Estimated by a model fitted to DFT

| crystal | symmetry | case | theory | result |
|---|---|---|---|---|
| monoclinic HfO2 | P21/c | N on O's site next to interstitial Cr | ML-predicted DFT-HSE06 | pairing energy (isolated defects minus complex) for N_O′ + Cr_i^{••} ⇌ (N_O-Cr_i)^{•} 1.29 eV |
| 4H-silicon carbide | P63mc, #186 | Au-C pair (Au_Si–C_i) | ML-DFT-HSE06 | pairing energy (isolated defects minus complex) for Au_Si′ + C_i^{•} ⇌ (Au_Si-C_i)^{×} 2.92 eV |
| alpha-Al2O3 | R-3c | Ca on Al's site next to Sc on Al's site | ML-estimated DFT-HSE06 | pairing energy (isolated defects minus complex) for neutral defects 0.27 eV |